A fitted model's guesses for materials that may not exist (not simulated directly).

| crystal | space group | system | functional | remark | result |
|---|---|---|---|---|---|
| Rb2LiGaSb2 | Ibam | - | ML-r2SCAN+rVV10 | - | hole effective mass 0.7 mₑ |
| β-Co | - | dilute Ga impurity | ML-r2SCAN | - | solution energy E_sol (elemental solute reference) -0.5 eV |
| CGeHo2 | P42/m | - | ML-r2SCAN | without LO-TO splitting | highest phonon wavenumber at q = 0 (without LO–TO splitting) 691 cm⁻¹ |
| Ba6Cr3Cu3O14Tl | C2/m | - | ML-HSE06 | - | predicted band gap 2.3 eV |
| junction between InGaP (In content 50%) and Al0.375Ga0.625As0.5P0.5, coherently strained to (110)-oriented Al0.5625Ga0.4375As | - | - | ML-HSE06 + SOC | this method failed a lab check | valence band offset (first layer relative to the second layer) -0.1 eV |
| Nb3Fe7CoAl | P3m1 | - | ML-PBEsol | - | intrinsic resistivity at 300 K 119 μΩ-cm |
| Cu3O4Zn | P-4m2 | - | ML-r2SCAN | - | shear modulus μ 37 GPa |
| Ir(100) (Fm-3m) on an AlP(110) (F-43m) substrate | - | - | ML-r2SCAN+rVV10 with HSE06 band edges | this method failed a lab check | n-SBH 0.7 eV |
| FeSe6Sr2Ta | Fm-3m | - | ML-G0W0 with spin-orbit coupling | - | predicted band gap 0.3 eV |
| SrAgVO4 | Cmcm | (010) surface, from the bulk band edges | ML-HSE06 | - | ionisation energy 7.4 eV |
| NiSi(001) (Pnma) on a ScPdSb(100) (F-43m) substrate | - | - | ML-r2SCAN+rVV10 with HSE06 band edges | this method failed a lab check | n-SBH 0.4 eV |
| crystalline W3TaN4 on an a-HfO2 substrate | - | - | ML-r2SCAN | a learned potential made the glass | work of separation with slabs frozen at the interface geometry 1.4 J/m^2 |
| B3Na3O14Rb6Tl4 | P21/c | (001) surface plane, from the bulk band edges | ML-HSE06 | - | ionisation energy 4.4 eV |
| ordered Hf0.5Ti0.5ZrAuAl | P-4m2 | - | ML-r2SCAN | - | E_form -0.5 eV per atom |
| a-Se63Ge24Sb13 | - | - | ML-r2SCAN | a learned potential made the glass | DC dielectric constant 12 |
| CoCuO12P4 | C2/c | at 300 K | ML-r2SCAN+U | - | kL (no isotope scattering) 1.5 W/(m K) |